Ba3 N4 S1(112) (C2/m) by ML-r2SCAN+rVV10 -> ionization potential 2.22 eV
Be1 C1 Co1 N4 Sr2(001) (P4/nmm) by ML-DFT-r2SCAN -> ionization potential 1.76 eV
As1 In1 S3(201) (P2$_{1}$/c) by ML-DFT-r2SCAN -> ionization potential 6.06 eV
Cd1 Ga4 O7(100) (C2/c) by ML-DFT-r2SCAN -> ionization potential 6.71 eV
O8 Pb3 Sr2(10-10) (P6$_{3}$mc) by ML-DFT-r2SCAN -> ionization potential 5.84 eV
B3 Ca6 Cr6 Hf2 O28 Tl3(100) (Pna2$_{1}$) by ML-DFT-r2SCAN -> ionization potential 4.87 eV
Ge1 Hg1 Se4 Tl2(110) (I-42m) by ML-DFT-r2SCAN -> ionization potential 4.64 eV
Cs2PdAuO4 (Amm2), (211) surface by ML-DFT-r2SCAN -> ionization potential 3.65 eV